Estimated by a model fitted to DFT

Q: What does ML-predicted r²SCAN give for Ga migration by the interstitial mechanism in Al2O3 [R-3c] (corundum, charge -1)?
A: The migration barrier is 1.67 eV.

Q: What does ML-predicted HSE give for the C_Hf–Si_Hf center in monoclinic hafnium oxide [P21/c]?
A: The E_bind (neutral defects, energy cost of separating the pair) is 1.17 eV.

Q: What does estimated HSE give for iron incorporated on the silicon sublattice neighboring vanadium incorporated on the silicon sublattice in 3C-silicon carbide (remark: shallow levels aren't counted)?
A: The (0/-1) defect level above the top of the valence band is 2.02 eV.

Task: estimate the ML-HSE result for As on C's site next to interstitial N in C [Fd-3m].
Answer: E_bind (neutral defects, energy cost of separating the pair) 3.31 eV

Task: estimate the surrogate HSE result for La on In's site next to Si on Zn's site in InGaZnO4 [P2/m] (an ordered alloy).
Answer: E_bind (EF = Ev + Eg/2, energy cost of separating the pair) 0.13 eV

Task: estimate the ML-predicted HSE result for the Ca_Mo–Ti_Mo center in 2H-molybdenum disulfide.
Answer: E_bind (neutral defects, energy cost of separating the pair) 0.86 eV

Q: What does ML-estimated HSE give for La on Sn's site next to Zn on Sn's site in rutile SnO2 [P42/mnm]?
A: The E_bind (La_Sn (q = -1) + Zn_Sn (q = 0) ⇌ (La_Sn–Zn_Sn) (q = -1), energy cost of separating the pair) is 1.03 eV.

Task: estimate the ML-predicted HSE result for the C_O–Mn_i center in baddeleyite (zirconia).
Answer: E_bind (C_O (q = 0) + Mn_i (q = +1) ⇌ (C_O–Mn_i) (q = +1), energy cost of separating the pair) 2.19 eV

Q: What does surrogate HSE give for the As_N–Cr_i center in wurtzite aluminum nitride (remark: shallow levels aren't counted)?
A: The (+3/+2) defect level above the top of the valence band is 0.7 eV.

Task: estimate the ML-predicted HSE result for the Zn_Ga–O_i center in zinc-blende gallium arsenide [F-43m].
Answer: E_bind (Zn_Ga (q = -1) + O_i (q = 0) ⇌ (Zn_Ga–O_i) (q = -1), energy cost of separating the pair) 0.03 eV

Q: What does ML-predicted HSE give for the Al_La–N_i center in hexagonal lanthanum oxide [P-3m1] (remark: shallow levels aren't counted)?
A: The (+3/+2) defect level above the top of the valence band is 1.66 eV.

Task: estimate the ML-predicted HSE result for N migration by the interstitial mechanism in InP [F-43m] (zinc-blende, charge -1).
Answer: migration barrier 1.68 eV

Q: What does estimated r²SCAN give for Ti migration by the vacancy mechanism in CdTe [F-43m] (zinc-blende, on Cd's site, paired with a vacancy of Cd, charge -1)?
A: The migration barrier is 1.38 eV.

Q: What does ML-r²SCAN give for silicon diffusing interstitially in zinc-blende gallium phosphide [F-43m] (doubly positive)?
A: The migration barrier is 1.05 eV.

Q: What does ML-predicted HSE give for interstitial Co next to interstitial vanadium (V, which isn't a vacancy) in α-SnO [P4/nmm] (remark: shallow levels aren't counted)?
A: The (+2/+1) defect level above the top of the valence band is 0.57 eV.

Task: estimate the estimated HSE result for the Vac_Ge–Mn_i center in zinc-blende Si0.5Ge0.5 [F-43m] (an ordered alloy).
Answer: E_bind (neutral defects, energy cost of separating the pair) 2.93 eV

Task: estimate the ML-estimated HSE result for the La_Zr–Li_Zr center in monoclinic ordered Hf0.5Zr0.5O2 [Pc] (an ordered alloy).
Answer: E_bind (La_Zr (q = -1) + Li_Zr (q = -1) ⇌ (La_Zr–Li_Zr) (q = -2), energy cost of separating the pair) 0.67 eV

Q: What does surrogate r²SCAN give for nitrogen diffusing interstitially in zircon-type hafnium silicate [I41/amd] (singly positive)?
A: The migration barrier is 1.87 eV.

Task: estimate the ML-predicted HSE result for the Al_B–Ge_B center in cubic BN (boron nitride) [F-43m].
Answer: E_bind (n-type limit, EF = Ec, energy cost of separating the pair) 0.45 eV

Task: estimate the ML-predicted r²SCAN result for diffusion of silicon-site silver via silicon vacancies in fluorite-type cobalt disilicide [Fm-3m].
Answer: migration barrier 1.84 eV

Task: estimate the ML-predicted HSE result for K on Ti's site next to interstitial Li in anatase TiO2 (remark: shallow levels aren't counted).
Answer: (0/-2) defect level above the top of the valence band 1.66 eV

Task: estimate the ML-HSE result for carbon incorporated on the gallium sublattice neighboring interstitial vanadium in hexagonal gallium nitride.
Answer: E_bind (C_Ga (q = +1) + vanadium_i (q = +2) ⇌ (C_Ga–vanadium_i) (q = +3), energy cost of separating the pair) 0.86 eV

Task: estimate the surrogate HSE result for the Li_i–Na_i center in diamond cubic silicon (remark: shallow levels aren't counted).
Answer: (+2/0) defect level above the top of the valence band 0.98 eV

Q: What does estimated HSE give for the Ga_Sb–Mn_i center in zinc-blende gallium antimonide [F-43m]?
A: The E_bind (Ga_Sb (q = -1) + Mn_i (q = +1) ⇌ (Ga_Sb–Mn_i) (q = 0), energy cost of separating the pair) is 1.31 eV.